formula, space group, method, intrinsic resistivity at 300 K [μΩ·cm]
HoTe3 (holmium tritelluride), Cmcm, ML-DFT (r2SCAN), 23.0
Zr4Cu2PoGe4B4, Fmmm, ML-DFT-PBEsol, 24.3
TiVC2, R-3m, ML-DFT-PBEsol, 24.4
LaMgGa, Pnma, ML-DFT (r2SCAN), 101
Ba4Bi3O10, I4/mmm, ML-PBEsol + spin-orbit coupling, 42.7
Sr12Au5N2, C2/m, ML-DFT (r2SCAN), 82
S-phase MgCuAl2, -, ML-DFT (r2SCAN), 6.5
DyMgB4, Cmmm, ML-DFT (r2SCAN), 11.8